Formula	Space group	Case	Method	Result
palladium silicide (Pd4Si)	I4/m, no. 87	(110) facet	ML-r²SCAN	γ_surf 1.53 J/m2
rubidium beryllium phosphide (RbBeP)	Pnma, no. 62	-	ML-r²SCAN	effective mass of electrons 1.02 mₑ